Surrogate-model predictions

compound	functional	remark	work of separation [J/m²]
tetragonal CuGaSe2(103)/tetragonal LuPO4(110)	ML-r²SCAN+rVV10	-	0.36
cubic TaN(100)/cubic Fe(100)	ML-r²SCAN+rVV10	-	2.88
cubic Cs2PtCl6(100)/orthorhombic K2S3(010)	ML-r²SCAN+rVV10	-	0.42
fcc Al(110)/cubic SrTiO3(100)	ML-r²SCAN+rVV10	this method failed a lab check: work of separation	1.61
hexagonal Sr(10-10)/trigonal Li2CeP2(0001)	ML-r²SCAN+rVV10	this method failed a lab check: work of separation	1.26
CrB-type NiB(111)/γ′-Cu3Al(001)	ML-r²SCAN+rVV10	-	2.78
cubic ScAl3(110)/cubic ZrO2(110)	ML-r²SCAN+rVV10	this method failed a lab check: work of separation	1.62
Mg(0001) on ZnF2(100) (rutile structure)	ML-r²SCAN+rVV10	this method has passed no lab check, and failed one on pairs that react	1.3
P63/mcm Zr5Ge3(10-10) on P-4m2 HgCdTe2(100) [zincblende (110)]	ML-r²SCAN+rVV10	this method failed a lab check: work of separation	2.27
Im-3m W(110) on P21/m TaSe3(10-2)	ML-r²SCAN+rVV10	-	2.25
fluorite-type PrH2(111)/Td-WTe2(001)	ML-r²SCAN+rVV10	-	0.8
orthorhombic ThS2(001)/trigonal BaMg2Sb2(0001)	ML-r²SCAN+rVV10	-	0.9
tetragonal TaAs(001)/hexagonal YCu5(10-10)	ML-r²SCAN+rVV10	-	2.05
Fm-3m Cu(100) on P213 PdGa(100)	ML-r²SCAN+rVV10	-	2.84
orthorhombic Zn2SnO4(101) [spinel (111)]/trigonal MgCl2(0001)	ML-r²SCAN+rVV10	-	0.38
cubic Ge(100)/tetragonal AgLaOS(102)	ML-r²SCAN+rVV10	-	1.27